Surrogate-model predictions

compound & theory & remark & ideal work of separation [J m⁻²] \\
\hline
TaN(11-20) (P-6m2)/W(110) (Im-3m) interface & surrogate r2SCAN+rVV10 & - & 4.48 \\
Ti$_5$Si$_4$(001) (P4$_1$2$_1$2)/CoPt(001) (P4/mmm) interface & surrogate r2SCAN+rVV10 & - & 4.67 \\
Fm-3m Cu(111) on F-43m ScAuSn(110) & surrogate r2SCAN+rVV10 & this method failed a lab check: work of separation & 2.71 \\
Ca$_4$Sb$_2$O(001) (I4/mmm)/Sr$_3$SiO$_5$(101) (P4/ncc) interface & surrogate r2SCAN+rVV10 & - & 1 \\
Cmcm ZrSi(010) on Pnna GeAsSe(001) & surrogate r2SCAN+rVV10 & this method failed a lab check: work of separation & 0.77 \\
LaZn(110) (Pm-3m)/ScGe(001) (Cmcm) interface & surrogate r2SCAN+rVV10 & - & 1.93 \\
PtIn$_2$(111) (Fm-3m)/HfTe$_5$(010) (Cmcm) interface & surrogate r2SCAN+rVV10 & - & 0.52 \\
Cu$_2$ZnSnSe$_4$(001) (I-4)/CaHBr(001) (P4/nmm) interface & surrogate r2SCAN+rVV10 & - & 0.34 \\
P63mc CdSe(0001)A on P63/mmc Li3P(10-10) & surrogate r2SCAN+rVV10 & - & 1.2 \\
SnO$_2$(101) (P4$_2$/mnm)/KAlF$_4$(102) (P4/mbm) interface & surrogate r2SCAN+rVV10 & - & 0.91 \\
NbN(10-11) (P-6m2)/ZrSi(010) (Cmcm) interface & surrogate r2SCAN+rVV10 & - & 3.37 \\
Pm-3m Sr3BiN(110) on Fm-3m Cs2PtCl6(110) & surrogate r2SCAN+rVV10 & - & 1.25 \\
Pm-3m HfIr3(111) on Fm-3m KH(100) & surrogate r2SCAN+rVV10 & this method failed a lab check: work of separation & 1.18 \\
PtTe(0001) (R-3m)/MgAu(111) (Pm-3m) interface & surrogate r2SCAN+rVV10 & - & 1.08 \\
I4/mmm TiGa3(001) on R-3m PtCoO2(0001) & surrogate r2SCAN+rVV10 & - & 5.78 \\
Lu$_2$Si$_2$O$_7$(010) (C2/m)/MgF$_2$(101) (P4$_2$/mnm) interface & surrogate r2SCAN+rVV10 & - & 0.92 \\